Estimates from a network trained on simulations for known or invented materials

When Zn2Sb2O7 (space group Fd-3m) is calculated with ML-HSE06, the reflectance R (hν < E<sub>g</sub>) is 0.107.

We ran ML-r²SCAN+rVV10 on DyAlSb2 (space group P-4m2) (at 300 K) and found that its median group velocity v<sub>g</sub> of the heat carriers is 1.79 km/s.